formula & space group & case & functional & remark & result \\
\hline
Ti7BeB13 (titanium beryllium boride) & P-6 & - & ML-r2SCAN & - & shear modulus of elasticity 249 GPa \\
NdTaTiGeO8 & C2/m & at T = 300 K & ML-r2SCAN & - & isotope-pure lattice thermal conductivity (LTC) 4.2 W/(m·K) \\
TiOs/SiGe(001) interface & - & - & ML-r2SCAN with HSE06 band edges & this method failed a lab check & Schottky barrier to the conduction band 0.52 eV \\
SnSe & Pnma & As on Sn's site & ML-r2SCAN+rVV10 with HSE06 band edges & further charges may be stable & (+/0) charge transition level above the VBM 0.87 eV \\
Y-Ag-In compound YAgIn2 & P4/mmm & - & ML-r2SCAN & - & bulk modulus 70 GPa \\
cubic Sc2O3(100) with a cubic Ta(110) overlayer & - & - & ML-r2SCAN+rVV10 & this method failed a lab check & ideal work of separation 1.93 J/m^2 \\
SiO2 with a HfGa metal gate & - & - & ML-r2SCAN & a learned potential made the glass; this method failed a lab check & effective work function 4.09 eV \\
TaVGe2 (tantalum vanadium germanide) & Pm & - & ML-r2SCAN & - & shear modulus of elasticity 93 GPa \\
HfTi2S6 (hafnium titanium sulfide) & R3m & - & ML-r2SCAN+rVV10 & - & hole eff. mass 0.56 m_e \\
InxGa1−xAs (x = 0.4375)/In0.375Al0.5Ga0.125P heterostructure, coherently strained to (001)-oriented In0.25Al0.75As & - & - & ML-HSE06 with spin–orbit coupling & this method failed a lab check & conduction band offset Ec(In0.375Al0.5Ga0.125P) − Ec(In0.4375Ga0.5625As) 0.49 eV \\
single-layer MoSi2N4/Cd(10-10) & - & - & ML-r2SCAN+rVV10 & - & unrelaxed work of adhesion 0.32 J/m^2 \\
TaO(PO4) & Pmn21 & - & ML-HSE06 & - & electronic dielectric constant 3.26 \\
Ba3Mg35Te14As2P14 & P2_1/m & - & ML-r2SCAN+rVV10 & - & electron band mass 0.50 m_e \\
Zr-Pd-Au compound Zr2Pd5Au & Pbam & - & ML-r2SCAN & - & predicted VBM–CBM gap 0.00 eV \\
Ba2InGaO5 (barium indium gallium oxide) & Imma & - & ML-HSE06 & - & electronic dielectric constant 3.74 \\
tetragonal Ta2Ni(211) with a hexagonal VP(10-10) overlayer, coincidence cell 3 & - & - & ML-r2SCAN+rVV10 & this method failed a lab check & ideal work of separation 4.17 J/m^2 \\
ordered BeSe0.8S0.2 & R3m & missing Se atom (v(Se)) & ML-DD-RSH-CAM & further charges may be stable & (0/−) charge transition level above the VBM 3.34 eV \\
NbGe2/β-Ga2O3(100) interface & - & - & ML-r2SCAN with HSE06 band edges & this method failed a lab check & Schottky barrier to the conduction band 0.69 eV \\
TiGaSb (titanium gallium antimonide) & P4/mmm & (001) surface plane & ML-LDA & - & E_vac − EF 4.71 eV \\
Sr10La3YZn10Au2 & R3m & - & ML-r2SCAN & - & plasma frequency ωp 2.23 eV \\
silver metasilicate (Ag2SiO3) & P6_3/m & - & ML-r2SCAN & - & bulk modulus 83 GPa \\
amorphous In12As51Se37 & - & - & ML-r2SCAN+rVV10 & a learned potential made the glass & mass per unit volume 4.93 g/cc \\
amorphous Si94Al6 oxynitride with 30% N & - & - & an ML model of a learned potential & - & density (d) 2.55 g/cc \\
LiAs3O4I2 & Amm2 & - & ML-r2SCAN & - & hole eff. mass 0.67 m_e \\